Estimates for ideal, clean interfaces

Task: estimate the ML-predicted r²SCAN+rVV10 result for YB6(111)/ε-GaSe(0001) (remark: this method failed a lab check: work of separation).
Answer: work of separation (WoS) 0.3 J m⁻²

Q: What does ML-predicted r²SCAN+rVV10 give for Re(0001) on WB(112) (α-MoB structure) (remark: this method has passed no lab check, and failed one on pairs that react)?
A: The interfacial cleavage energy is 4.99 J m⁻².